amorphous Si82B18 oxynitride with 42% N was studied in ML-r2SCAN+rVV10 (remark: a learned potential made the glass), where its Young's modulus equals 125 GPa. Within ML-r²SCAN, ScCr2Ga3Fe12 in Cm is found to have an estimated band gap E_g of 0.0 eV. Ba2GaSbO6 in Fm-3m (calculated at 300 K) was studied in ML-r²SCAN, where its κ_L (isotopically pure) equals 7 W m⁻¹ K⁻¹. Within ML-r2SCAN+rVV10, K2Au2SnS4 in P-1 is found to have a conduction-band effective mass of 0.5 m₀. Bi2HgSe4 in C2/m was studied in ML-r²SCAN, where its shear elastic modulus equals 12 GPa. Within ML-r²SCAN, ErBiO3 in Ibca is found to have a conduction-band effective mass of 0.8 m₀. Within ML-r2SCAN with HSE06's shift, amorphous aluminum yttrium oxynitride (Al0.57Y0.43O0.766N0.49) (remark: a learned potential made the glass; this method failed a lab check) is found to have an estimated Tauc-plot optical bandgap of 4.0 eV. Ti4Sn5O18 in P321 was studied in ML-r²SCAN, where its total (electronic + ionic) dielectric constant equals 36. Within ML-r2SCAN, quasi-harmonic to first order, Li6ZnO4 in P21/c is found to have a mean linear thermal expansion coefficient at 300 K from r2SCAN of 18 10⁻⁶/K. Within ML-RPBE, a (101)-oriented Dy3AlSi2Pt6 surface in Pnma is found to have a hydrogen adsorption energy calculated with the RPBE functional of -0.4 eV. Within ML-r²SCAN, a (210)-oriented AgGa5Te8 surface in F-43m is found to have a surface energy γ of 0.2 J/m2. the InP–In0.0625Al0.1875Ga0.75As0.75P0.25 heterointerface, coherently strained to (001)-oriented Ge0.90625Sn0.09375 was studied in ML-HSE06 with spin–orbit coupling (remark: this method failed a lab check), where its ΔE_v (InP relative to In0.0625Al0.1875Ga0.75As0.75P0.25) equals -0.3 eV. a-Zn0.37Sc0.34Hf0.29O1.46 was studied in ML-r2SCAN+rVV10 (remark: a learned potential made the glass), where its Young's modulus equals 123 GPa. Within ML-r2SCAN with HSE06's shift, amorphous Si73In27 oxide (remark: a learned potential made the glass; this method failed a lab check) is found to have an estimated Tauc-plot optical bandgap of 4.4 eV. Tellurium dissolved at low concentration in Rh in Cmce was studied in ML-r2SCAN+rVV10, where its impurity solution energy relative to its pure element equals 0.4 eV. Mg56GeSi7N48 in F222 was studied in ML-r²SCAN, where its total (electronic + ionic) dielectric constant equals 12.